# Predictions of a model fitted to DFT (not simulated directly)

1. CuO2Zn in Pnma, no. 62: ML-r²SCAN vibrational free energy (100 K) 55.4 meV/atom
2. F6GaIn2 in C2/m, no. 12: ML-r²SCAN Poisson ratio 0.292
3. La2NiPd3Si4 in P-4m2, no. 115: ML-r²SCAN estimated band gap with spin-orbit coupling 0.00 eV
4. Ba2Cu2FeNdO7 in Ima2, no. 46: ML-r²SCAN+U distance to the next conduction band of its spin 0.01 eV
5. Na4PaPu3S8 in R-3m, no. 166: ML-r²SCAN density 5.72 g/cm³
6. film of tetragonal Cu2ZnGeS4 (110) on orthorhombic GeSe (001): ML-r²SCAN+rVV10 with HSE06 band edges conduction offset (film less substrate) -0.26 eV
7. GaS9SbY4 in I41/amd, no. 141: ML-HSE06 estimated least direct gap 2.37 eV
8. hexagonal LaSeF (10-10) covered by trigonal SrGeTeO6 (0001): ML-r²SCAN+rVV10 shortest distance across 2.33 Å
9. In2O4Zn in Imma, no. 74: ML-r²SCAN electron polaron mass 0.237 m_e
10. Bi6Mg19O27Se3Sn in P21, no. 4: ML-r²SCAN electron polaron mass 0.91 m_e
11. Zr4InPdRu2 in Amm2: ML-r²SCAN mean sound speed 2.65 km/s
12. CaGeN in P21/c, no. 14: ML-r²SCAN interband ε2 (1.5 eV) 6.9
13. Ca3Sc2O5Te in P4/mmm: ML-r²SCAN shifted to the HSE06 gap birefringence at long wavelengths 0.038
14. La2ZnO4 in C2/m: ML-r²SCAN mean longitudinal polar phonon 54.2 meV
15. Cu2MgSiSe2S2 in Fmm2, Ti on Mg's site, in the growth that favours it most: ML-r²SCAN with HSE06 band edges (remark: further charges may be stable) formation energy with Fermi level at valence band top (charge 0) 1.25 eV
16. CaHgO2 in R-3m, no. 166: ML-r²SCAN electron density of states mass 1.13 m_e
17. Ba2H3Mo2NaSe10 in C2/m, no. 12: ML-r²SCAN+U shifted to the HSE06 gap Abbe number 6.15
18. Bi2BrO4Y in P4/mmm, no. 123: ML-r²SCAN shifted to the HSE06 gap + SOC refractive index at 589 nm (across c) 2.49
19. Cs2O12PaW3 in R-3m, no. 166: ML-r²SCAN interband ε2 (1.25 eV) 0.177
20. As2Ba5K2Si4 in P21, no. 4: ML-r²SCAN+rVV10 highest longitudinal phonon frequency at gamma 393 cm-1
21. Au3Sc2 in P2/m: ML-r²SCAN reflectance (550 nm) 45.3 %
22. Ga12NiPSe3 in P213, no. 198: ML-r²SCAN bulk over shear modulus 1.91
23. K10Al5Cu3O14 in R3: ML-r²SCAN net magnetic moment 0.000 μB per atom
24. film of antifluorite Na2Te (111) on cuprite Cu2O (110), lattice match 2: ML-r²SCAN+rVV10 with HSE06 band edges conduction offset (film less substrate) 0.13 eV
25. CaAu2Ga in P63/mmc: ML-r²SCAN net magnetic moment 0.000 μB per atom
26. Bi2CaS4 in Cmcm, no. 63, (130) face, from the bulk band edges: ML-r²SCAN+rVV10 electron affinity 3.71 eV
27. InxGa1−xP (x = 0.375)/InxGa1−xP (x = 0.25) grown on GaAs(001): ML-HSE06 + SOC estimated second layer's gap 1.92 eV
28. Sc2PdGeSi in C2/m: ML-r²SCAN cohesive energy 5.08 eV/atom
29. BLiO8Si3 in P-1, no. 2: ML-r²SCAN refractive index 1.561
30. cubic Nb3Pt (110) covered by bcc Cr (110), lattice match 4: ML-r²SCAN+rVV10 shortest distance across 2.51 Å
31. AgCu2LaSi2 in P-3m1, no. 164: ML-r²SCAN wavelength (dip in reflectance) 568 nm
32. CuPdVO6 in Ccc2: ML-HSE06 estimated least direct gap 1.43 eV